Estimated by a model fitted to DFT

Within ML-predicted r2SCAN, interstitial Au diffusion in zinc-blende GaP (space group #216) (+1 charge state) is found to have a migration barrier of 0.52 eV.
Within ML-estimated r2SCAN, As migration by the vacancy mechanism in ZnTe (space group F-43m) (zinc-blende, on Te's site, paired with a vacancy of Te, charge +1) is found to have a migration barrier of 1.57 eV.
Within ML-predicted r2SCAN, diffusion of the Si_S-V_S complex in zinc-blende ZnS (space group #216) (neutral) is found to have a migration barrier of 2.02 eV.
F migration by the vacancy mechanism in TaC (space group Fm-3m) (rock-salt, on Ta's site, paired with a vacancy of Ta) was studied in surrogate r2SCAN, where its migration barrier equals 4.48 eV.
Within estimated HSE06, Si migration by the interstitial mechanism in WS2 (space group P63/mmc) (bulk 2H, charge +2) is found to have a migration barrier of 1.27 eV.
Interstitial Cu diffusion in hexagonal La2O3 (space group #164) (neutral) was studied in ML-HSE06, where its migration barrier equals 0.5 eV.
Diffusion of the H_Ge-V_Ge complex in diamond-cubic Ge (space group #227) (+1 charge state) was studied in ML-predicted r2SCAN, where its migration barrier equals 1.19 eV.
Interstitial He diffusion in ordered zinc-blende InGaAs2 (space group #115) (+2 charge state) was studied in surrogate HSE06, where its migration barrier equals 0.75 eV.
Within estimated r2SCAN, Y migration by the vacancy mechanism in NiSi2 (space group Fm-3m) (fluorite-type, on Si's site, paired with a vacancy of Si) is found to have a migration barrier of 2.07 eV.
Interstitial B diffusion in diamond-cubic C (space group #227) (-2 charge state) was studied in estimated r2SCAN, where its migration barrier equals 2.67 eV.
Diffusion of the Ge_B-V_B complex in zinc-blende BAs (space group #216) (+2 charge state) was studied in surrogate r2SCAN, where its migration barrier equals 4.18 eV.
Within ML-estimated HSE06, interstitial Mn diffusion in wurtzite AlN (space group #186) (neutral) is found to have a migration barrier of 1.29 eV.
Diffusion of the N_O-V_O complex in polar orthorhombic HfO2 (space group #29) (+3 charge state) was studied in ML-predicted HSE06, where its migration barrier equals 1.25 eV.
Ca migration by the interstitial mechanism in GaSb (space group F-43m) (zinc-blende, charge +2) was studied in surrogate r2SCAN, where its migration barrier equals 1.25 eV.
Within surrogate r2SCAN, Ge migration by the interstitial mechanism in HfSiO4 (space group I41/amd) (zircon-type, charge +2) is found to have a migration barrier of 0.66 eV.
Interstitial Br diffusion in rhombohedral LaAlO3 (space group #167) (-1 charge state) was studied in ML-predicted r2SCAN, where its migration barrier equals 1.26 eV.
Within ML-predicted r2SCAN, Cr migration by the interstitial mechanism in BN (space group P63/mmc) (hexagonal, charge +2) is found to have a migration barrier of 0.46 eV.
Diffusion of the S_O-V_O complex in bixbyite Sc2O3 (space group #206) (+2 charge state) was studied in ML-estimated r2SCAN, where its migration barrier equals 2.06 eV.
Within ML-HSE06, diffusion of the As_F-V_F complex in orthorhombic YF3 (space group #62) (-1 charge state) is found to have a migration barrier of 1.56 eV.
Ni migration by the interstitial mechanism in TiO2 (space group P42/mnm) (rutile, charge 0) was studied in ML-predicted r2SCAN, where its migration barrier equals 0.48 eV.
Within ML-estimated r2SCAN, Pt migration by the interstitial mechanism in CdTe (space group F-43m) (zinc-blende, charge 0) is found to have a migration barrier of 0.67 eV.
Within ML-r2SCAN, As migration by the vacancy mechanism in SiC (space group P63mc) (4H, on C's site, paired with a vacancy of C, charge +3) is found to have a migration barrier of 5.76 eV.
Diffusion of the As_O-V_O complex in rock-salt MgO (space group #225) (-1 charge state) was studied in surrogate r2SCAN, where its migration barrier equals 4.88 eV.
Mo migration by the interstitial mechanism in Al2O3 (space group R-3c) (corundum, charge +1) was studied in ML-predicted r2SCAN, where its migration barrier equals 3.01 eV.
Interstitial Co diffusion in rutile GeO2 (space group #136) (neutral) was studied in surrogate r2SCAN, where its migration barrier equals 0.41 eV.
Within surrogate r2SCAN, interstitial Si diffusion in bixbyite In2O3 (space group #206) (neutral) is found to have a migration barrier of 1.54 eV.
Interstitial B diffusion in monoclinic ZrO2 (space group #14) (-1 charge state) was studied in ML-estimated r2SCAN, where its migration barrier equals 1.78 eV.
Within estimated HSE06, In migration by the interstitial mechanism in CaF2 (space group Fm-3m) (fluorite-type, charge +3) is found to have a migration barrier of 2.3 eV.
Within ML-r2SCAN, diffusion of the Ga_N-V_N complex in rock-salt TiN (space group #225) is found to have a migration barrier of 3.6 eV.
Pd migration by the interstitial mechanism in ZrSiO4 (space group I41/amd) (zircon-type, charge +1) was studied in ML-r2SCAN, where its migration barrier equals 0.47 eV.
Interstitial Ag diffusion in wurtzite ZnO (space group #186) (+2 charge state) was studied in ML-estimated r2SCAN, where its migration barrier equals 0.53 eV.
Within ML-predicted HSE06, Se migration by the vacancy mechanism in SiO2 (space group P3221) (α-quartz, on O's site, paired with a vacancy of O, charge +2) is found to have a migration barrier of 3.95 eV.